Machine-learning estimates, not calculations

HfO2 in Pca21, N substituting for O paired with Sc on the Hf site by ML-predicted HSE06 → pair binding energy (N_O(+2) + Sc_Hf(-1) → N_O–Sc_Hf(+1)) 0.7 eV
tetragonal GeO2, Co_i-F_i complex by estimated HSE06 → binding energy (Fermi level at the valence band's top) 0.17 eV
B4 ZnO, complex of a germanium atom occupying a zinc site and substitutional rhenium on the zinc sublattice by estimated HSE06 → binding energy (positive if they attract) (Fermi level at the conduction band's bottom) 0.29 eV
β-Si3N4 in P63/m, Ti on Si's site next to interstitial Be by ML-predicted HSE06 → binding energy, neutral complex from neutral partners 1.74 eV
α-quartz SiO2, F_O-Cu_i complex by ML-estimated HSE06 (remark: shallow levels aren't counted) → 0/-2 level relative to the VBM 7.12 eV
carbon in Fd-3m, No. 227, interstitial Ni atom complexed with an interstitial vanadium atom by ML-HSE06 hybrid DFT → binding energy of the complex (energy cost of separating the pair) for (Ni_i-vanadium_i)^{0} formed from Ni_i^{0} + vanadium_i^{0} 2.38 eV
tetragonal ZrO2, interstitial Ag atoms in the +1 charge state by ML-predicted r2SCAN → hopping barrier for long-range diffusion 1.66 eV
4H-SiC, Ge atom occupying a Si site paired with La in place of one Si atom by surrogate HSE06 → binding energy of the neutral pair 0.01 eV
zinc-blende SiGe, Cr_i interstitial paired with an O_i interstitial, an ordered alloy by estimated HSE06 → reaction energy gain for Cr_i(+2) + O_i(0) → Cr_i–O_i(+2) 0.53 eV
bixbyite In2O3, complex of Be substituting for In and O in place of one In atom by ML-HSE06 (remark: shallow levels aren't counted) → transition level above valence band (+1/0) 1.35 eV
zinc-blende AlAs, Zr substituting Al and migrating via a Al vacancy, q = -2 by surrogate r2SCAN → energy barrier for diffusion (excluding formation) 1.98 eV
zinc-blende ZnTe, first-neighbour pair formed by the Co interstitial and Mo substituting for Zn by estimated HSE06 → binding energy (positive if they attract) (Mo_Zn(-1) + Co_i(+1) → Mo_Zn–Co_i(0)) 0.65 eV